Neural-network predictions for possibly hypothetical materials (not calculations).

We ran ML-r2SCAN on the (001) CrSbTe surface (space group #62) and found that its E_vac − E_VBM is 4.87 eV.

When the (010) BaSnWO6 surface (space group #26) is calculated with ML-r2SCAN+rVV10, the E_vac − E_VBM is 6.26 eV.

When the (001) Ca6PN2Br3 surface (space group #12) is calculated with ML-r2SCAN, the E_vac − E_VBM is 4.73 eV.

When the (102) Cd3ZnTe4 surface (space group #121) is calculated with ML-r2SCAN, the E_vac − E_VBM is 5.52 eV.

When the (100) Cs2BeSiSe4 surface (space group #82) is calculated with ML-r2SCAN, the E_vac − E_VBM is 5.12 eV.

We ran ML-r2SCAN on the (010) HfZrS4 surface (space group #65) and found that its E_vac − E_VBM is 6.55 eV.

When the (001) CdMgTe2 surface (space group #122) is calculated with ML-r2SCAN, the E_vac − E_VBM is 5.86 eV.

We ran ML-r2SCAN on the (111) Li2NaGaCl6 surface (space group #225) and found that its E_vac − E_VBM is 7.16 eV.

We ran ML-r2SCAN+rVV10 on the (001) KZrO2F surface (space group #11) and found that its E_vac − E_VBM is 5.79 eV.

We ran ML-r2SCAN+rVV10 on the (001) SbSiSe surface (space group #52) and found that its E_vac − E_VBM is 5.68 eV.

We ran ML-r2SCAN on the (20-1) Ba2UO2(PO4)2 surface (space group #12) and found that its E_vac − E_VBM is 6.79 eV.

When the (110) surface of Ti3Be3Zn2Se12 (space group Cmc21) is calculated with ML-r2SCAN, the E_vac − E_VBM is 5.61 eV.